Surrogate-model predictions

compound; method; remark; W_sep [J/m2]
P63/mmc CuS(0001) on P-3m1 BaMg2P2(0001); ML-r2SCAN+rVV10; this method failed a lab check: work of separation; 1.2
Fm-3m ScB12(110) on Ama2 Sr2GeSe4(100); ML-r2SCAN+rVV10; this method failed a lab check: work of separation; 1.3
P4/mmm K2PtCl4(001)/Pm-3m BaZrO3(100) stack; ML-r2SCAN+rVV10; -; 0.6
Pm-3m SmRh(111)/P63/mmc Co(0001) stack; ML-r2SCAN+rVV10; -; 3.3
Cmcm Zr3AlN(021)/R-3m LiPb(11-20) stack; ML-r2SCAN+rVV10; -; 1.9
Fm-3m Rh2P(100) on Pm-3m ZrRh3(100); ML-r2SCAN+rVV10; -; 5.6
P6/mmm HfB2(11-20) on Fm-3m La(111); ML-r2SCAN+rVV10; -; 3.4
P63/mmc Zr3Al3C5(0001)/P2/c ZnWO4(110) stack; ML-r2SCAN+rVV10; this method failed a lab check: work of separation; 2.7
Pnma BaCu2Se2(100) on Pmc21 InGaN2(010) [wurtzite (10-10)]; ML-r2SCAN+rVV10; -; 1.9
P42/mnm TaO2(110) on P63/mmc Sr(10-10); ML-r2SCAN+rVV10; -; 1.9
NbC(001) (rock salt structure) covered by Pb(111); ML-r2SCAN+rVV10; this method has passed no lab check, and failed one on pairs that react; 0.9
P42/mnm MoO2(001)/R-3m NaTmS2(10-14) stack; ML-r2SCAN+rVV10; this method failed a lab check: work of separation; 1.1
Fm-3m HfN(100) on P4/nmm LiOH(001); ML-r2SCAN+rVV10; this method failed a lab check: work of separation; 0.8
LiTaO3(11−20) (lithium niobate structure) covered by In(101); ML-r2SCAN+rVV10; this method failed a lab check: a work of adhesion's change between two substrates; 0.6
Im-3m W(110)/Fm-3m Ir2P(111) stack; ML-r2SCAN+rVV10; -; 4.6
I4/mcm Ir3Si(001)/Pa-3 MgTe2(100) stack; ML-r2SCAN+rVV10; this method failed a lab check: work of separation; 2.1
Cmcm ZrGe2(010)/I-42m Cu2CdSnS4(001) stack; ML-r2SCAN+rVV10; this method failed a lab check: work of separation; 1.8
P63/m Nb3Se4(10-10)/Pnma ScAlO3(001) stack; ML-r2SCAN+rVV10; this method failed a lab check: work of separation; 1.4
Fd-3m ZnRh2O4(100) on Pbca PdSe2(001); ML-r2SCAN+rVV10; -; 1.1
Fddd TiSi2(001)/P63mc CdSe(10-10) stack; ML-r2SCAN+rVV10; this method failed a lab check: work of separation; 1.1
Im-3m Nb(110)/I-42d CuGaSe2(110) stack; ML-r2SCAN+rVV10; this method failed a lab check: work of separation; 2.5
P-6m2 MoP(10-10)/R-3m RbHoSe2(11-20) stack; ML-r2SCAN+rVV10; this method failed a lab check: work of separation; 0.8
P6/mmm ZrB2(0001)/Pm-3m NbRh3(110) stack; ML-r2SCAN+rVV10; -; 5.6
I41md TaP(001)/Fm-3m MgO(100) stack; ML-r2SCAN+rVV10; this method failed a lab check: work of separation; 1.2
Im-3m Ir3Ge7(100)/Fd-3m MgRh2O4(100) stack; ML-r2SCAN+rVV10; this method failed a lab check: work of separation; 3.3
Fm-3m Rh2P(111) on P-6m2 WN(0001); ML-r2SCAN+rVV10; -; 4.1
Pnnm NiSb2(010) on Pm-3m SrTiO3(100); ML-r2SCAN+rVV10; this method failed a lab check: work of separation; 0.7
F-43m ZnSe(110) on I4/mmm Bi2O2Se(112); ML-r2SCAN+rVV10; -; 0.5
I41/amd Mo2N(001)/Imma BaAg2(112) stack; ML-r2SCAN+rVV10; -; 2
P-421m BaTe3(001)/P4/nmm TmOI(001) stack; ML-r2SCAN+rVV10; -; 0.2
P213 PdGa(110)/Pnma Sb2S3(100) stack; ML-r2SCAN+rVV10; this method failed a lab check: work of separation; 0.9
Im-3m Fe(111) on Fm-3m PbS(111); ML-r2SCAN+rVV10; this method failed a lab check: work of separation; 1.8